{"compound": "potassium mercury vanadium oxide KHgVO4", "space_group": "Pnma, orthorhombic", "method": "ML-DFT (r2SCAN)", "mean κ_lat at 300 K with no phonon–isotope scattering (r2SCAN phonon BTE) [W/(m·K)]": 0.9}
{"compound": "PdSi3P4", "space_group": "P6_3, hexagonal", "system": "temperature: 300", "method": "ML-r²SCAN+rVV10", "mean κ_lat at 300 K with no phonon–isotope scattering (r2SCAN phonon BTE) [W/(m·K)]": 14}
{"compound": "BiN2F5", "space_group": "Immm, orthorhombic", "system": "at 300 K", "method": "ML-DFT (r2SCAN)", "phonon thermal conductivity of the isotopically pure crystal [W/(m·K)]": 1.2}
{"compound": "potassium lead protactinium sulfide KPbPaS4", "space_group": "Imma, orthorhombic", "system": "at 300 K", "method": "ML-r²SCAN+rVV10", "phonon thermal conductivity of the isotopically pure crystal [W/(m·K)]": 1.3}
{"compound": "potassium silver indium telluride KAgIn2Te4", "space_group": "P3_121, trigonal", "method": "ML-r²SCAN+rVV10", "mean κ_lat at 300 K with no phonon–isotope scattering (r2SCAN phonon BTE) [W/(m·K)]": 0.5}
{"compound": "copper hafnium selenide Cu4HfSe4", "space_group": "R-3, rhombohedral", "method": "ML-DFT (r2SCAN)", "mean κ_lat at 300 K with no phonon–isotope scattering (r2SCAN phonon BTE) [W/(m·K)]": 1.1}
{"compound": "Mg3SbAs3", "space_group": "P6_3/m, hexagonal", "system": "at 300 K", "method": "ML-r²SCAN+rVV10", "phonon thermal conductivity of the isotopically pure crystal [W/(m·K)]": 1.8}
{"compound": "ordered CsK3BeAs1.5P0.5", "space_group": "P-1, triclinic", "system": "at 300 K", "method": "ML-DFT (r2SCAN)", "phonon thermal conductivity of the isotopically pure crystal [W/(m·K)]": 0.5}